Estimates, from a fitted model

compound | ML-estimated volume per atom [Å³]
Mg₀.₁Co₀.₉O: 9.75
C7H9AuCl2O: 11.61
Er2Si2Cu3: 16.60
Ga₂SnAl₂O₆F₂: 14.02
AuSnKO₃: 17.53
K3H2OsO6: 14.61
Li₀.₃Ta₀.₉₅V₀.₀₅S₂: 18.28
CsGe₃HO₇: 14.08
PdZnEu: 21.4
Bi₃Sm₅: 30.6
Co₃Al₂Ce: 14.68
GeH₅CN₂O₃: 9.78
HfGe₃C₂S₉N₂: 24.6
GaCo2Br2: 20.9
Si₀.₈₂Co₀.₁₈P: 16.85
Ga₇F₇I₅Ru: 24.4
H₉NO₃: 7.82
Na₃Si₃PdO₉F: 12.59
NaNdRu2O6: 11.75
Pr1.3La2.7Ti3O12: 12.61
Co₂Ba₆B₃H₈BrO₆: 15.54
Fe₈Cu₈O₂₃: 10.05
TaTmTe: 23.8
Ta₂Cs₂As₂S₁₁: 26.9
MgNiH₈Cl₄O₄: 12.38
MoRbTl₂F₆: 18.95
W₁₅Cu₂S₁₉ [R-3c]: 17.73
KC3S5N4H: 17.24
ZnYb₂BaO₅: 13.48
CeMg₂C₃O₉F: 10.77
K2MoO8: 15.47
Te₂ErAg [P-42₁m]: 28.8